Approximate values: calculated results with some random noise added.

With exchange and correlation described by approximate r2SCAN (Ansatz, unrelaxed, k points: 2), the segregation energy E_seg from the bulk for the arsenic impurity occupying silicon site 4 in plane 3, surrounded by 4 Si, at an amorphous Ti0.50Si0.50 contact on silicon (sample 26) is -0.22 eV.
The predicted segregation energy E_seg from the bulk for Sb in a void on the film side of the a-Ti0.50Si0.50/Si interface (sample 4, site 1, coordinated by 2 Ti and 8 Si), using approximate r2SCAN (VASP, relaxed, spin orbit: False), is about 0.40 eV.
System: the Si/amorphous Co0.50Si0.50 interface (sample 2) with S in place of Si at site 4 of layer 2 (neighboring atoms: 1 Co and 4 Si); functional: approximate r2SCAN (Ansatz, on VASP's structure); segregation energy E_seg from the bulk: -1.65 eV.
Q: What is the approximate r2SCAN (VASP, relaxed) segregation energy E_seg from the bulk for the sulfur impurity occupying germanium site 2 in plane 2, surrounded by 4 Ge, at an amorphous Ti0.50Ge0.50 contact on germanium (sample 1)? A: -1.1 eV.
[approximate r2SCAN (VASP, relaxed)] The segregation energy E_seg from the bulk for P for Si in plane 3 (site 1, with 3 Ge and 1 Si as neighbours) at a contact of amorphous Ti0.33(Si,Ge)0.67 on Si0.5Ge0.5, sample 4 is about -0.38 eV.
Turning to the sulfur impurity occupying silicon site 4 in plane 2, surrounded by 4 Si, at an amorphous Ti0.33Si0.67 contact on silicon (sample 4), the approximate r2SCAN (VASP, relaxed, force limit: 0.01) segregation energy E_seg from the bulk amounts to -1.28 eV.
Property: segregation energy E_seg from the bulk; system: the indium impurity occupying silicon site 1 in plane 3, surrounded by 4 Si, at an amorphous Ti0.50Si0.50 contact on silicon (sample 3); approximate r2SCAN (Ansatz, unrelaxed) value: -1.2 eV.
